Estimates for ideal, clean interfaces

Within ML-estimated r2SCAN+rVV10, Pd$_3$Te$_2$(110) [Cmcm]/InS(010) [Pnnm] (remark: this method failed a lab check: work of separation) is found to have an interface separation energy of 0.9 J/m².